## FeSi3O8 (Cm)
ML-r2SCAN+U results
vibrational free energy (100 K): 94.4 meV/atom

## Cs2H6SO6Br2 (P21/c)
ML-r2SCAN meta-GGA results
vibrational free energy (100 K): 140.9 meV/atom

## TaIrAs (Pnma)
ML-r2SCAN meta-GGA results
vibrational free energy (100 K): 22.0 meV/atom

## K7Mn2Cr4Rh2O28 (P1)
ML-r2SCAN meta-GGA results
vibrational free energy (100 K): 64.3 meV/atom

## Y5TeSe5 (C2/m)
ML-r2SCAN+rVV10 results
vibrational free energy (100 K): 19.6 meV/atom

## Na6Ti6SO18 (C2/m)
ML-r2SCAN meta-GGA results
vibrational free energy (100 K): 69.5 meV/atom

## Sr2Ag5Al5 (Pmmm)
ML-r2SCAN meta-GGA results
vibrational free energy (100 K): 23.2 meV/atom

## Sr3NiNb2O9 (P-3m1)
ML-r2SCAN+U results
vibrational free energy (100 K): 56.3 meV/atom

## CsCd4P3 (P4/mmm)
ML-r2SCAN+rVV10 results
vibrational free energy (100 K): 17.0 meV/atom

## Cr8Fe4GeO29 (C2/m)
ML-r2SCAN meta-GGA results
vibrational free energy (100 K): 74.4 meV/atom

## orthorhombic CdP2
ML-r2SCAN meta-GGA results
vibrational free energy (100 K): 39.2 meV/atom

## LaMn (Pnma)
ML-r2SCAN meta-GGA results
vibrational free energy (100 K): 9.9 meV/atom

## Nd2GdRh2ClO7 (Cm)
ML-r2SCAN meta-GGA results
vibrational free energy (100 K): 54.4 meV/atom

## La5Zn (P4/mmm)
ML-r2SCAN meta-GGA results
vibrational free energy (100 K): 2.5 meV/atom

## TlPaTiO5 (C2/c)
ML-r2SCAN meta-GGA results
vibrational free energy (100 K): 51.9 meV/atom

## Lu7VZn7Cr7O30 (Imma)
ML-r2SCAN+U results
vibrational free energy (100 K): 64.3 meV/atom

## C5H9NO2TlS (P21)
ML-r2SCAN+rVV10 results
vibrational free energy (100 K): 202.0 meV/atom

## Ag6Fe2SnS8 (P-4m2)
ML-r2SCAN meta-GGA results
vibrational free energy (100 K): 23.4 meV/atom

## CaSnF6 (R-3)
ML-r2SCAN meta-GGA results
vibrational free energy (100 K): 46.0 meV/atom

## Sr3TeS2 (P-3m1)
ML-r2SCAN+rVV10 results
vibrational free energy (100 K): 20.2 meV/atom

## CaTa2O3(PO4)2 (C2/c)
ML-r2SCAN meta-GGA results
vibrational free energy (100 K): 83.8 meV/atom

## Y6TiPt9O29 (Fd-3m)
ML-r2SCAN meta-GGA results
vibrational free energy (100 K): 70.5 meV/atom

## NaCd2GaSe2S2 (Cm)
ML-r2SCAN+rVV10 results
vibrational free energy (100 K): 22.9 meV/atom

## SrCaLa2Sn2 (Pbam)
ML-r2SCAN meta-GGA results
vibrational free energy (100 K): 9.6 meV/atom

## Rb2CsAlH6 (R-3m)
ML-r2SCAN meta-GGA results
vibrational free energy (100 K): 105.7 meV/atom

## Gd2O2(CN2) (P-3m1)
ML-r2SCAN meta-GGA results
vibrational free energy (100 K): 79.7 meV/atom

## CaSc5Al8InO22 (R-3m)
ML-r2SCAN meta-GGA results
vibrational free energy (100 K): 79.8 meV/atom

## ScAu (Pnma)
ML-r2SCAN meta-GGA results
vibrational free energy (100 K): 17.5 meV/atom

## Cs3Mg2F7 (I4/mmm)
ML-r2SCAN+rVV10 results
vibrational free energy (100 K): 36.4 meV/atom

## Ba2Cu(SbO4)2 (C2/m)
ML-r2SCAN meta-GGA results
vibrational free energy (100 K): 57.6 meV/atom

## K3HoGe2O7 (P63/mcm)
ML-r2SCAN meta-GGA results
vibrational free energy (100 K): 55.1 meV/atom

## ZrMn2Si4RuO16 (Cmmm)
ML-r2SCAN+U results
vibrational free energy (100 K): 88.0 meV/atom